Q: What does ML-r²SCAN give for TaSrO$_{x}$ glass (Ta:Sr = 77:23) (remark: a learned potential made the glass)?
A: The ε(0) is 16.9.

Task: estimate the ML-r²SCAN result for amorphous B41In37Ga13Hf9 oxide (remark: a learned potential made the glass).
Answer: ε(0) 10.9